Estimates from a network trained on simulations for real and hypothetical materials (not simulated directly).

ML-r²SCAN gives Mg14CdSb in P-6m2 a cohesive energy with SOC of 1.8 eV atom⁻¹.